Task: estimate the ML-DFT-r2SCAN result for In in the Ta matrix (T = 600 K).
Answer: grain-boundary segregation free energy ΔG_seg -0.4 eV

Task: estimate the ML-DFT-r2SCAN result for S in the Ni matrix (T = 750 K).
Answer: grain-boundary segregation free energy ΔG_seg -1.2 eV

Task: estimate the ML-DFT-r2SCAN result for Cr in the Mo matrix (T = 850 K).
Answer: grain-boundary segregation free energy ΔG_seg -0.4 eV

Task: estimate the ML-DFT-r2SCAN result for Ca in the Mo matrix (T = 600 K).
Answer: grain-boundary segregation free energy ΔG_seg -1.5 eV

Task: estimate the ML-DFT-r2SCAN result for Sc in the Au matrix (T = 400 K).
Answer: grain-boundary segregation free energy ΔG_seg -0.2 eV

Task: estimate the ML-DFT-r2SCAN result for Be in the Cu matrix (T = 650 K).
Answer: grain-boundary segregation free energy ΔG_seg -0.4 eV

Q: What does ML-DFT-r2SCAN give for Ru in Co at 550 K?
A: The grain-boundary segregation free energy ΔG_seg is -0.2 eV.

Q: What does ML-DFT-r2SCAN give for In in the Ni matrix (T = 600 K)?
A: The grain-boundary segregation free energy ΔG_seg is -0.7 eV.

Task: estimate the ML-DFT-r2SCAN result for Bi in the Ag matrix (T = 450 K).
Answer: grain-boundary segregation free energy ΔG_seg -0.4 eV

Task: estimate the ML-DFT-r2SCAN result for Rh in the Ta matrix (T = 550 K).
Answer: grain-boundary segregation free energy ΔG_seg -0.6 eV

Q: What does ML-DFT-r2SCAN give for O in the Al matrix (T = 700 K)?
A: The grain-boundary segregation free energy ΔG_seg is -0.3 eV.

Q: What does ML-DFT-r2SCAN give for Sb in the Pd matrix (T = 650 K)?
A: The grain-boundary segregation free energy ΔG_seg is -0.4 eV.